Approximate values from a learned model for known or invented materials (not first-principles results)

Crystal & Functional & Remark & Work of separation W$_{sep}$ without relaxation [J/m^2] \\
\hline
HfO$_2$ with a Mn$_3$Ca metal gate & ML-r2SCAN & a learned potential made the glass & 2.66 \\
TiBe on amorphous ZrO2 & ML-r2SCAN & a learned potential made the glass & 4.29 \\
ZrO$_2$ with a CdV metal gate & ML-r2SCAN & a learned potential made the glass & 1.04 \\
ZrO$_2$ with a CdRh metal gate & ML-r2SCAN & a learned potential made the glass & 0.79 \\
HfSiO$_4$ with a CaPt metal gate & ML-r2SCAN & a learned potential made the glass & 1.84 \\
CaZr on amorphous Al2O3 & ML-r2SCAN & a learned potential made the glass & 2.82 \\
Al$_2$O$_3$ with a crystalline Ti$_3$TaN$_4$ metal gate, with 7 O/nm² at the interface & ML-r2SCAN & a learned potential made the glass & 4.07 \\
ZrO$_2$ with a CuMo metal gate & ML-r2SCAN & a learned potential made the glass & 1.76 \\
ZrO$_2$ with a Co$_3$Cr metal gate & ML-r2SCAN & a learned potential made the glass & 2.33 \\
Pt3Ru on amorphous HfO2 & ML-r2SCAN & a learned potential made the glass & 1.64 \\
HfO$_2$ with a Ba$_3$Cd metal gate & ML-r2SCAN & a learned potential made the glass & 2.36 \\
HfO$_2$ with a crystalline Ti$_3$Sb metal gate, with 4.5 O/nm² at the interface & ML-r2SCAN & a learned potential made the glass & 3.53 \\
Al$_2$O$_3$ with a Mo$_3$W metal gate & ML-r2SCAN & a learned potential made the glass & 2.32 \\
Al$_2$O$_3$ with a crystalline Ti$_3$AlC$_4$ metal gate & ML-r2SCAN & a learned potential made the glass & 3.15 \\
SiO$_2$ with a NiAg metal gate & ML-r2SCAN & a learned potential made the glass & 0.17 \\
Ba3Mo on amorphous SiO2 & ML-r2SCAN & a learned potential made the glass & 2.86 \\
Y3Nb on amorphous HfO2 & ML-r2SCAN & a learned potential made the glass & 3.77 \\
HfSiO$_4$ with a largely disordered Ca$_3$Mo metal gate & ML-r2SCAN & a learned potential made the glass & 3.22 \\
Zr3Fe on amorphous HfO2 & ML-r2SCAN & a learned potential made the glass & 3.47 \\
HfSiO$_4$ with an InPt metal gate & ML-r2SCAN & a learned potential made the glass & 0.49 \\
Al$_2$O$_3$ with a crystalline Fe$_3$Ru metal gate, with 4.5 O/nm² at the interface & ML-r2SCAN & a learned potential made the glass & 1.80 \\
Al$_2$O$_3$ with a crystalline NbN metal gate & ML-r2SCAN & a learned potential made the glass & 1.59 \\
ZrO$_2$ with a Si$_3$Nb metal gate & ML-r2SCAN & a learned potential made the glass & 1.76 \\
HfO$_2$ with a Sr$_3$Fe metal gate & ML-r2SCAN & a learned potential made the glass & 2.55 \\